At the ML-r2SCAN+rVV10 level, amorphous In-Ga-Zn-O (cation ratio In:Ga:Zn = 52:42:6) (remark: a learned potential made the glass) shows a ρ of 6.19 g/cc.
At the ML-r2SCAN+rVV10 level, Te2O5(001) with a NiSi2(110) overlayer (remark: this method failed a lab check) shows a work of separation of 1.46 J/m².